Estimates, from a fitted model

For each compound: ML-estimated band gap [eV]; ML-estimated melting temperature [K]; ML-estimated thermal conductivity [W/(m K)]; ML-estimated linear thermal expansion coefficient [ppm/°C]; ML-estimated rigidity modulus [GPa]
Cd0.3Zn0.7O 2.67 1830 12.3 4.1 35.0
Li2CdGeSe4 2.20 1047 2.06 10 15.0
CaMg1.14N2Zn0.86 2.53 1563 5.6 12 74
GaSbSe4 1.68 887 1.40 12 12.9
Cu0.8Pd0.2Cl 2.49 714 0.73 12 11.1
Ce3Mg0.375Zn0.125SiS7 2.44 1785 1.13 11 29.6
CuAsO3 2.60 920 3.38 11 20.4
C2Pt0.05Pd0.95 1.34 1345 24.8 11 51